{"formula": "triclinic Ba3Ge2Sb2", "sg": "P-1", "xc": "ML-r²SCAN+rVV10", "estimated bandgap energy [eV]": 0.00}
{"formula": "GaSr2RuS6", "sg": "P1", "xc": "ML-r²SCAN+rVV10", "estimated bandgap energy [eV]": 0.39}
{"formula": "orthorhombic ZnTeAs2", "sg": "Ima2", "xc": "ML-r²SCAN", "estimated bandgap energy [eV]": 0.40}
{"formula": "monoclinic CoIr3Pt", "sg": "Cm", "xc": "ML-r²SCAN", "estimated bandgap energy [eV]": 0.00}